# Neural-network predictions for known or invented materials (not first-principles results)

With ML-r2SCAN+D3, we obtain for amorphous Ga<sub>6</sub>Sb<sub>7</sub>Se<sub>14</sub>Te<sub>73</sub> (remark: a learned potential made the glass) a formation energy of 0.00 eV/atom.